Learned estimates of DFT results for real and hypothetical materials:

We ran ML-r2SCAN meta-GGA on Ti$_{4}$Rh$_{2}$S$_{9}$ [#143] and found that its mean linear thermal expansion at 300 K is 10.7 ppm/K.
We ran ML-r²SCAN, quasi-harmonic to first order on W$_{2}$GeN [#187] and found that its mean linear thermal expansion at 300 K by r2SCAN is 6.8 10⁻⁶/K.